Estimated by a model fitted to DFT

Formula; Functional; Remark; Work of separation [J/m²]
Dy(0001) (P6_3/mmc)/Cs2SnCl6(111) (Fm-3m); ML-estimated r2SCAN+rVV10; this method failed a lab check: work of separation; 1.55
R32 Ni3S2(10-11) on Pm-3m FeCo(110); ML-estimated r2SCAN+rVV10; -; 2.84
BaO(100) (Fm-3m)/MgH2(110) (P4_2/mnm); ML-estimated r2SCAN+rVV10; -; 0.64
Fd-3m LaRh2(111) on Fd-3m ScNi2(110); ML-estimated r2SCAN+rVV10; -; 3.25
Pm-3m Ca3BiN(110) on Fm-3m Rb2TeCl6(110); ML-estimated r2SCAN+rVV10; -; 1.18
HfZrO4(001) (P-1) [baddeleyite (001)]/SrMg2As2(0001) (P-3m1); ML-estimated r2SCAN+rVV10; -; 1.6
BaTe(100) (Fm-3m)/SiO2(001) (I-42d); ML-estimated r2SCAN+rVV10; -; 1.64
TiO2(110) (P4_2/mnm)/AgInSe2(101) (I-42d); ML-estimated r2SCAN+rVV10; -; 0.59
Ga(010) on CoSi2(111) (fluorite structure); ML-estimated r2SCAN+rVV10; this method has passed no lab check, and failed one on pairs that react; 2.57
Pb(111) (Fm-3m)/CaTi2O4(010) (Cmcm); ML-estimated r2SCAN+rVV10; -; 1.29
MoP(10-11) (P-6m2)/ZrSi2(001) (Cmcm); ML-estimated r2SCAN+rVV10; -; 3.16
WB2(0001) (P6_3/mmc)/Zr2Si(101) (I4/mcm); ML-estimated r2SCAN+rVV10; -; 4.21